Estimates for ideal, clean interfaces

cubic Pb(100) on cubic K(100)
functional: surrogate r2SCAN+rVV10
work of separation per unit area: 0.69 J m⁻²

Fd-3m YRh2(111) on P63/mmc MoTe2(0001)
functional: surrogate r2SCAN+rVV10
remark: this method failed a lab check: work of separation
work of separation per unit area: 1.54 J m⁻²

cubic PrB6(111) on orthorhombic LaInO3(110)
functional: surrogate r2SCAN+rVV10
remark: this method failed a lab check: work of separation
work of separation per unit area: 1.66 J m⁻²

hexagonal La(0001) on orthorhombic TaNi3(001)
functional: surrogate r2SCAN+rVV10
work of separation per unit area: 3.51 J m⁻²

TiO2(100) [P4_2/mnm] on tetragonal AlGaAs2(100) [zincblende (110)]
functional: surrogate r2SCAN+rVV10
work of separation per unit area: 0.64 J m⁻²

tetragonal Nb5Te4(110) on cubic Dy2O3(110)
functional: surrogate r2SCAN+rVV10
remark: this method failed a lab check: work of separation
work of separation per unit area: 0.78 J m⁻²

cubic Rh(100) on tetragonal ZrS(001)
functional: surrogate r2SCAN+rVV10
work of separation per unit area: 2.73 J m⁻²

orthorhombic Co2Si(101) on orthorhombic ScSi(010)
functional: surrogate r2SCAN+rVV10
work of separation per unit area: 3.38 J m⁻²